Estimates, from a fitted model

Columns: ML-estimated band gap [eV]; ML-estimated Debye temperature [K]
Mg0.05Ga1.95O3 = 5.06 560
Ga2AgAsP2Se7 = 2.00 200
Li3GaP2 = 2.23 500
GaSe8Zr4 = 0.62 240
KPSrO3.92Mo0.08 = 3.46 390
Na2Si2Hg3Se8 = 2.27 160
Li2MgSi = 0.96 570
Sr2MnReO6 = 0.71 400